Surrogate-model predictions

- SiC, interstitial Nb atom, q = +1, 3C: ML-predicted r2SCAN diffusion barrier 1.75 eV